| crystal | symmetry | theory | maximum polar-mode LO frequency ω<sub>LO</sub> [cm⁻¹] |
|---|---|---|---|
| AgAuPdO4 | Imma | ML-r2SCAN+U and HSE06 | 626 |
| ordered CdTe<sub>0.75</sub>S<sub>0.25</sub> | R3m | ML-r2SCAN and r2SCAN+rVV10 | 268 |
| Ag2SO4 | Fddd | ML-r2SCAN | 1129 |
| AgFe5O8 | F-43m | ML-PBEsol+U | 647 |